Estimates for ideal, clean interfaces

Formula  Method  Remark  W_sep [J/m2]
film of fcc Al(111) on cubic PbS(100)  surrogate r²SCAN+rVV10  this method failed a lab check: work of separation  0.82
film of K(110) on OsB2(110)  surrogate r²SCAN+rVV10  this method has passed no lab check, and failed one on pairs that react  1.4
Cmcm ZrSi2(010) on Fm-3m Pd(100)  surrogate r²SCAN+rVV10  -  4.97
Y(0001) on SiO2(101) (α-cristobalite structure)  surrogate r²SCAN+rVV10  this method failed a lab check: a work of adhesion's change between two substrates  0.92
film of A15 Nb3Au(110) on tetragonal HgCdTe2(100) [zincblende (110)]  surrogate r²SCAN+rVV10  this method failed a lab check: work of separation  2.36
I41/amd YSi2(103) on P4/mmm FePt(101)  surrogate r²SCAN+rVV10  -  2.99
film of hexagonal GaS(0001) on monoclinic Nb2O5(001)  surrogate r²SCAN+rVV10  -  0.21
film of rhombohedral KNdTe2(0001) on rhombohedral ZnTiO3(0001)  surrogate r²SCAN+rVV10  -  0.64
film of fcc Co(110) on rhombohedral NaInSe2(10-14)  surrogate r²SCAN+rVV10  this method failed a lab check: work of separation  1.68
Co(0001) on GeO2(100) (rutile structure)  surrogate r²SCAN+rVV10  this method failed a lab check: a work of adhesion's change between two substrates  1.35
film of cubic TaN(100) on TiO2(100) [P4_2/mnm]  surrogate r²SCAN+rVV10  this method failed a lab check: work of separation  1.98
film of orthorhombic Co2Si(100) on orthorhombic Ca2Ge(100)  surrogate r²SCAN+rVV10  this method failed a lab check: work of separation  2.2
film of orthorhombic InS(100) on tetragonal Si3Ge(110) [diamond structure (100)]  surrogate r²SCAN+rVV10  -  0.94
film of rhombohedral Pt2Te3(0001) on cubic Nb3Ge(100)  surrogate r²SCAN+rVV10  -  2.14
film of cubic LaMg2(111) on cubic ZrRu(111)  surrogate r²SCAN+rVV10  -  3.34
film of cubic Nb3Pt(110) on cubic PbSe(110)  surrogate r²SCAN+rVV10  this method failed a lab check: work of separation  2.55